Predictions of a model fitted to DFT for known or invented materials:

At the ML-r²SCAN level, BiCu2O6As (space group Pnma, orthorhombic) shows a maximum phonon gap of 127 cm-1.
At the ML-r2SCAN+rVV10 level, NiCuHgGeSe4 (space group I-4) shows a maximum phonon gap of 32 cm-1.
According to ML-r²SCAN, InZn2AgS4 (space group Cm, monoclinic) has a maximum phonon gap of 22 cm-1.
According to ML-r2SCAN+rVV10, HgMoSeS3 (space group P3m1) has a maximum phonon gap of 49 cm-1.
At the ML-r²SCAN level, Mn11Au21 (space group P4/mmm) shows a maximum phonon gap of 6 cm-1.
At the ML-r2SCAN+rVV10 level, HfRb2As2S6 (space group P-3, trigonal) shows a maximum phonon gap of 54 cm-1.
According to ML-r²SCAN, Ru3Al2C2 (space group Cmmm) has a maximum phonon gap of 151 cm-1.
According to ML-r²SCAN, Cr7Ge2Pb6 (space group P4/nmm, tetragonal) has a maximum phonon gap of 13 cm-1.